Machine-learning estimates, not calculations

Within surrogate r²SCAN+rVV10, the bcc V(111)/cubic RuAl(111) interface is found to have a work of separation of 8.02 J/m².
Within surrogate r²SCAN+rVV10, Pm-3m FeNi3(111) on P42/mnm V8N(100) is found to have a work of separation of 5.6 J/m².
Within surrogate r²SCAN+rVV10, the cubic GaAs(110)/tetragonal ZnSiAs2(110) interface is found to have a work of separation of 1.73 J/m².
Within surrogate r²SCAN+rVV10, MoN(10−11) covered by Sr(111) (remark: this method has passed no lab check, and failed one on pairs that react) is found to have a work of separation of 2.27 J/m².
the tetragonal Cr5B3(112)/hexagonal BaAgP(0001) interface was studied in surrogate r²SCAN+rVV10 (remark: this method failed a lab check: work of separation), where its work of separation equals 1.51 J/m².
the orthorhombic Sr2Si(100)/4H-CdBr2(0001) interface was studied in surrogate r²SCAN+rVV10, where its work of separation equals 0.52 J/m².
Within surrogate r²SCAN+rVV10, the B2 HoMg(100)/cubic Ca(110) interface is found to have a work of separation of 1.42 J/m².
the cubic Tl2PtCl6(111)/monoclinic MgV2O6(10-1) interface was studied in surrogate r²SCAN+rVV10, where its work of separation equals 0.27 J/m².